Machine-learning estimates, not calculations

crystal & functional & remark & ideal work of separation [J/m²] \\
\hline
strontium telluride (100) [Fm$\bar{3}$m] with a cesium lead fluoride (100) [Pm$\bar{3}$m] overlayer & estimated r²SCAN+rVV10 & - & 0.66 \\
ZrRh$_3$ (110) [Pm$\bar{3}$m] with a gold (110) [Fm$\bar{3}$m] overlayer & estimated r²SCAN+rVV10 & - & 4.24 \\
barium oxide (100) [Fm$\bar{3}$m] with an erbium (10$\bar{1}$0) [P6$_3$/mmc] overlayer & estimated r²SCAN+rVV10 & this method failed a lab check: work of separation & 1.24 \\
P42/mnm SnO2(110) on I4/mmm Rb2HgO2(001) & estimated r²SCAN+rVV10 & - & 0.46 \\
lutetium tantalate (010) [P2/c] with a SmSI (0001) [R$\bar{3}$m] overlayer & estimated r²SCAN+rVV10 & - & 0.22 \\
P-6m2 MoP(0001) on P-62m Pd2Si(11-21) & estimated r²SCAN+rVV10 & - & 4.02 \\
ruthenium diboride (110) [Pmmn] with a Co$_2$MnGa (100) [Fm$\bar{3}$m] overlayer & estimated r²SCAN+rVV10 & - & 4.3 \\
titanium trisulfide (001) [P2$_1$/m] with a boron suboxide (01$\bar{1}$2) [R$\bar{3}$m] overlayer & estimated r²SCAN+rVV10 & - & 2.17 \\
barium hydride (011) [Pnma] with a magnesium fluoride (110) [P4$_2$/mnm] overlayer & estimated r²SCAN+rVV10 & - & 0.85 \\
bismuth vanadate (010) [Pbcn] with a zirconia (001) [P4$_2$/nmc] overlayer & estimated r²SCAN+rVV10 & - & 2.14 \\
R32 Ni3S2(01-12) on Fm-3m Rb2Se(111) & estimated r²SCAN+rVV10 & this method failed a lab check: work of separation & 0.76 \\
vanadium nitride (100) [Fm$\bar{3}$m] with a LaRh (010) [Cmcm] overlayer & estimated r²SCAN+rVV10 & - & 1.95 \\
NdSF (001) [P4/nmm] with an indium arsenide (100) [F$\bar{4}$3m] overlayer & estimated r²SCAN+rVV10 & - & 0.42 \\
gold (110) [Fm$\bar{3}$m] with a VNi$_3$ (101) [I4/mmm] overlayer & estimated r²SCAN+rVV10 & - & 4.24 \\
Co$_2$MnSi (111) [Fm$\bar{3}$m] with a triiron silicide (100) [Fm$\bar{3}$m] overlayer & estimated r²SCAN+rVV10 & - & 4.85 \\
magnesium (0001) [P6$_3$/mmc] with a technetium (0001) [P6$_3$/mmc] overlayer & estimated r²SCAN+rVV10 & - & 2.75 \\
SiGe (110) [F$\bar{4}$3m] with an yttrium monosilicide (010) [Cmcm] overlayer & estimated r²SCAN+rVV10 & this method failed a lab check: work of separation & 2.09 \\
cobalt disilicide (111) [Fm$\bar{3}$m] with a scandium trialuminide (111) [Pm$\bar{3}$m] overlayer & estimated r²SCAN+rVV10 & - & 2.61 \\
silver gallium telluride (101) [I$\bar{4}$2d] with a SiC$_2$N$_4$ (110) [Pn$\bar{3}$m] overlayer & estimated r²SCAN+rVV10 & - & 0.41 \\
Pt$_2$Ge (10$\bar{1}$0) [P$\bar{6}$2m] with a MgCu$_2$ (100) [Fd$\bar{3}$m] overlayer & estimated r²SCAN+rVV10 & - & 3.25 \\
calcium chromate (110) [I4$_1$/amd] with a niobium phosphide (101) [I4$_1$md] overlayer & estimated r²SCAN+rVV10 & this method failed a lab check: work of separation & 1.14 \\
BaMg$_2$Sb$_2$ (0001) [P$\bar{3}$m1] with an ErMg (111) [Pm$\bar{3}$m] overlayer & estimated r²SCAN+rVV10 & this method failed a lab check: work of separation & 1.51 \\
TaMoN (001) [P4/nmm] with a copper diselenide (101) [Pnnm] overlayer & estimated r²SCAN+rVV10 & - & 1.43 \\
scandium(III) sulfide (001) [Fddd] with a copper(I) iodide (110) [F$\bar{4}$3m] overlayer & estimated r²SCAN+rVV10 & - & 0.45 \\